Output of a DFT surrogate for possibly hypothetical materials (not simulated directly).

1. 1L-WSi₂N₄ on a TaN(110) electrode: ML-r2SCAN+rVV10 with HSE06 band edges (remark: this method failed a lab check) Schottky barrier to the conduction band 0.5 eV
2. Sb₃Sr–a-Al₂O₃ interface: ML-r²SCAN (remark: a learned potential made the glass) work of separation W_sep without relaxation 1.0 J/m^2
3. NaZn2Ga3 in P4/nmm: ML-r2SCAN+rVV10 estimated VBM–CBM gap 0.0 eV
4. In₀.₅₆₂₅Ga₀.₄₃₇₅As–AlAs₀.₇₅Sb₀.₂₅ heterointerface on InAs(001): ML-HSE06 with spin–orbit coupling (remark: this method failed a lab check) ΔEv (In₀.₅₆₂₅Ga₀.₄₃₇₅As relative to AlAs₀.₇₅Sb₀.₂₅) 0.2 eV
5. 1L-α-In₂Se₃ (tetrahedral In down) on an Ag(100) electrode: ML-r2SCAN+rVV10 ideal work of separation (unrelaxed) 0.6 J/m^2
6. HgS in Pnma, (1 0 0) face, from the bulk band edges: ML-r2SCAN+rVV10 ionization energy 5.9 eV
7. crystalline ReIn–a-HfO₂ interface, with 7 O/nm² at the interface: ML-r²SCAN (remark: a learned potential made the glass; this method failed a lab check) eWF 4.8 eV
8. MgB2C2 in Pnnm, (100) surface: an ML model of the study of adsorption in HSE06 (starting from r2SCAN's structures) E_ads(H) from HSE06 -0.1 eV
9. Hf₅Ge₃/SiGe(110) interface: ML-r²SCAN interface energy per unit area 0.8 J/m^2
10. Rb₂RuOCl₅ in I4mm: ML-r2SCAN+U+rVV10 average electron effective mass 8 m_e
11. a-Ti₀.₆Y₀.₄O₁.₈/GaN stack: ML-r2SCAN with hybrid band edges (remark: a learned potential made the glass; this method failed a lab check) conduction band discontinuity (barrier for electrons) 0.9 eV
12. Te₆₆S₃₄ glass: an ML model of a learned potential mass density 5.0 g/cm³